| Crystal | Symmetry | Method | Remark | Result |
|---|---|---|---|---|
| RbCoSn$_{2}$Cl$_{8}$ | P2$_{1}$ | ML-HSE06 hybrid DFT | - | estimated band gap 2.9 eV |
| Cs$_{5}$TlMo$_{2}$HI$_{7}$ | C2/m | ML-r2SCAN+rVV10 | - | estimated band gap 2.4 eV |
| NaNiB$_{3}$O$_{7}$ | Cmme | ML-r2SCAN+U | - | hole mass 2.5 m_e |
| PrScO$_{3}$(100) (Pnma) on top of MgS(100) (Fm-3m) | - | ML-r2SCAN+rVV10 with HSE06 band edges | 4f levels left out | valence offset (film less substrate) -1.6 eV |